Estimated by a model fitted to DFT

| compound | symmetry | system | method | migration barrier [eV] |
|---|---|---|---|---|
| polar orthorhombic HfO<sub>2</sub> | Pca2<sub>1</sub> | vacancy-mediated Lu diffusion on the Hf sublattice, charge state -5 | estimated r2SCAN | 2.91 |